Surrogate-model predictions

## 3C-SiC in F-43m, No. 216, Al(Si)–N(C) complex
estimated HSE06 results
association energy (energy cost of separating the pair) for (Al(Si)-N(C))⁰ formed from Al(Si)⁻ + N(C)⁺: 0.95 eV